{"formula": "film of IrW on SiO2", "xc": "ML-r2SCAN meta-GGA", "remark": "a learned potential made the glass", "work of separation W_sep without relaxation [J m⁻²]": 1.2}
{"formula": "film of RhZn on HfO2", "xc": "ML-r2SCAN meta-GGA", "remark": "a learned potential made the glass", "work of separation W_sep without relaxation [J m⁻²]": 1.3}
{"formula": "film of Au3Lu on HfO2", "xc": "ML-r2SCAN meta-GGA", "remark": "a learned potential made the glass", "work of separation W_sep without relaxation [J m⁻²]": 2.1}
{"formula": "film of crystalline Hf3N on HfSiO4", "xc": "ML-r2SCAN meta-GGA", "remark": "a learned potential made the glass", "work of separation W_sep without relaxation [J m⁻²]": 2.9}
{"formula": "film of Ga3Pt on HfO2", "xc": "ML-r2SCAN meta-GGA", "remark": "a learned potential made the glass", "work of separation W_sep without relaxation [J m⁻²]": 0.9}
{"formula": "film of crystalline TaZr on ZrO2", "xc": "ML-r2SCAN meta-GGA", "remark": "a learned potential made the glass", "work of separation W_sep without relaxation [J m⁻²]": 4.1}
{"formula": "film of crystalline NbTa on Al2O3, with 4.5 O/nm² at the interface", "xc": "ML-r2SCAN meta-GGA", "remark": "a learned potential made the glass", "work of separation W_sep without relaxation [J m⁻²]": 2.2}
{"formula": "largely disordered Ba3Al on amorphous HfSiO4 with 7 O/nm² between them", "xc": "ML-r2SCAN meta-GGA", "remark": "a learned potential made the glass", "work of separation W_sep without relaxation [J m⁻²]": 2.5}
{"formula": "film of crystalline SiRuC2 on ZrO2, with 7 O/nm² at the interface", "xc": "ML-r2SCAN meta-GGA", "remark": "a learned potential made the glass", "work of separation W_sep without relaxation [J m⁻²]": 3.1}
{"formula": "film of HfW on SiO2", "xc": "ML-r2SCAN meta-GGA", "remark": "a learned potential made the glass", "work of separation W_sep without relaxation [J m⁻²]": 3.1}
{"formula": "Pt3Bi on amorphous HfO2", "xc": "ML-r2SCAN meta-GGA", "remark": "a learned potential made the glass", "work of separation W_sep without relaxation [J m⁻²]": 0.6}
{"formula": "film of crystalline MoTaN2 on ZrO2, with 4.5 O/nm² at the interface", "xc": "ML-r2SCAN meta-GGA", "remark": "a learned potential made the glass", "work of separation W_sep without relaxation [J m⁻²]": 4.5}
{"formula": "film of YCa on HfO2", "xc": "ML-r2SCAN meta-GGA", "remark": "a learned potential made the glass", "work of separation W_sep without relaxation [J m⁻²]": 3.3}
{"formula": "TaSi3 on amorphous ZrO2 with 7 O/nm² between them", "xc": "ML-r2SCAN meta-GGA", "remark": "a learned potential made the glass", "work of separation W_sep without relaxation [J m⁻²]": 2.7}
{"formula": "crystalline PdSiC2 on amorphous Al2O3 with 7 O/nm² between them", "xc": "ML-r2SCAN meta-GGA", "remark": "a learned potential made the glass", "work of separation W_sep without relaxation [J m⁻²]": 2.1}
{"formula": "film of Ru3Os on HfO2, with 4.5 O/nm² at the interface", "xc": "ML-r2SCAN meta-GGA", "remark": "a learned potential made the glass", "work of separation W_sep without relaxation [J m⁻²]": 2.1}
{"formula": "film of MgPb on SiO2", "xc": "ML-r2SCAN meta-GGA", "remark": "a learned potential made the glass", "work of separation W_sep without relaxation [J m⁻²]": 0.5}
{"formula": "film of TaV on Al2O3", "xc": "ML-r2SCAN meta-GGA", "remark": "a learned potential made the glass", "work of separation W_sep without relaxation [J m⁻²]": 3.1}
{"formula": "film of largely disordered Ni3Zr on HfO2, with 4.5 O/nm² at the interface", "xc": "ML-r2SCAN meta-GGA", "remark": "a learned potential made the glass", "work of separation W_sep without relaxation [J m⁻²]": 3.7}
{"formula": "film of Ta3Pt on ZrO2", "xc": "ML-r2SCAN meta-GGA", "remark": "a learned potential made the glass", "work of separation W_sep without relaxation [J m⁻²]": 3.6}
{"formula": "film of crystalline Lu on Al2O3", "xc": "ML-r2SCAN meta-GGA", "remark": "a learned potential made the glass", "work of separation W_sep without relaxation [J m⁻²]": 4.8}
{"formula": "AlSi on amorphous Al2O3 with 4.5 O/nm² between them", "xc": "ML-r2SCAN meta-GGA", "remark": "a learned potential made the glass", "work of separation W_sep without relaxation [J m⁻²]": 2.6}
{"formula": "largely disordered CaMo on amorphous HfO2", "xc": "ML-r2SCAN meta-GGA", "remark": "a learned potential made the glass", "work of separation W_sep without relaxation [J m⁻²]": 3.4}
{"formula": "film of Pb3W on HfO2", "xc": "ML-r2SCAN meta-GGA", "remark": "a learned potential made the glass", "work of separation W_sep without relaxation [J m⁻²]": 0.3}